However they are worded, all statements below give machine-learned estimates of the named method's results, not calculations or measurements. Some random noise has been added.

What does surrogate HSE06 give for the binding energy (separated minus paired, all defects neutral) of Ge occupying one Al site and the Au interstitial side by side in zinc-blende AlAs? 0.85 eV.
As for La at a site normally held by Ga next to a single Sb atom replacing Ga in β-Ga2O3, the pair binding strength (energy by which the neutral pair lies below its separate neutral constituents) with surrogate HSE06 comes out at 0.10 eV.
Going by surrogate HSE06, the binding energy (energy released when two neutral defects form a neutral pair) for one Cl atom in place of a host O atom with Au substituting for Al as its nearest neighbour in LaAlO3 should be 5.4 eV.
Evaluating the defect binding energy (pair and separate parts all uncharged, positive means bound) for H at a site normally held by C as a nearest neighbour of Au at a site normally held by Si in SiC (F-43m) with surrogate HSE06 gives 3.0 eV.
At the surrogate HSE06 level, the neutral complex binding energy for the 1NN complex of the Y-on-Sr substitution with La at a site normally held by Ti in SrTiO3 (I4/mcm) is 3.5 eV.
Result for the Ti_Cd substitutional defect in the first coordination shell of a single Cd vacancy in zinc-blende CdTe, surrogate HSE06 level, neutral-pair binding energy: 1.7 eV.
Surrogate HSE06 predicts the pairwise binding energy for a complex of the S_O substitutional defect and a single Ni interstitial at nearest-neighbour separation in hexagonal La2O3 (remark: all defects neutral) to be about 0.5 eV.
With surrogate HSE06, the neutral-pair binding energy (positive when the pair is more stable than its separate neutral parts) for the C-on-Mo substitution adjacent to a single Ag atom replacing Te in monolayer MoTe2 is 1.5 eV.
Method: surrogate HSE06; property: binding energy (energy released when two neutral defects form a neutral pair); structure: an extra Cr atom between lattice sites adjacent to a single Pd interstitial in rock-salt MgO; value: 3.03 eV.
Next is one Ga atom in place of a host In atom in the first coordination shell of substitutional As on the O site in bixbyite In2O3, where surrogate HSE06 puts the neutral-pair binding energy (positive when the pair is more stable than its separate neutral parts) at 0.9 eV.
